Task: estimate the ML-r²SCAN+rVV10 result for ordered NaLaSe1.75S0.25 (I4_1/amd, no. 141).
Answer: hole effective mass 1.2 m₀

Task: estimate the ML-r2SCAN result for Ca3Dy6S2O14 (Fd-3m).
Answer: hole effective mass 6 m₀

Task: estimate the ML-r2SCAN result for K2YCuF6 (Fm-3m, no. 225).
Answer: hole effective mass 7 m₀

Task: estimate the ML-r²SCAN+U result for NaMnVO4 (Pnma, no. 62).
Answer: hole effective mass 8 m₀

Q: What does ML-r²SCAN+rVV10 give for C12H9BrN4O (P-1, no. 2)?
A: The hole effective mass is 7 m₀.

Task: estimate the ML-r²SCAN+U+rVV10 result for Cr2O5 (Pmmn).
Answer: hole effective mass 6 m₀

Q: What does ML-r2SCAN give for Ca2BiH (P4/nmm)?
A: The hole effective mass is 0.4 m₀.

Task: estimate the ML-r2SCAN result for Na4SrSb2 (R-3m, no. 166).
Answer: hole effective mass 0.7 m₀

Task: estimate the ML-r²SCAN+U result for ZnMn4O4F6 (P1).
Answer: hole effective mass 8 m₀

Task: estimate the ML-r²SCAN+rVV10 result for Pb3SeI3Br (P2_1/m, no. 11).
Answer: hole effective mass 1.1 m₀

Q: What does ML-r2SCAN give for La4In4O11 (P1, no. 1)?
A: The hole effective mass is 1.2 m₀.

Task: estimate the ML-r2SCAN result for SrBe6ON4 (C2/c, no. 15).
Answer: hole effective mass 1.4 m₀

Task: estimate the ML-r²SCAN+U+rVV10 result for RbMnVCl6 (C2, no. 5).
Answer: hole effective mass 8 m₀

Q: What does ML-r2SCAN give for Tl2PdF4 (I4/mmm, no. 139)?
A: The hole effective mass is 1.8 m₀.

Q: What does ML-r2SCAN give for Na2Sr(SO4)2 (P-1, no. 2)?
A: The hole effective mass is 10 m₀.

Task: estimate the ML-r2SCAN result for Na2AlH5 (P4/mmm, no. 123).
Answer: hole effective mass 0.8 m₀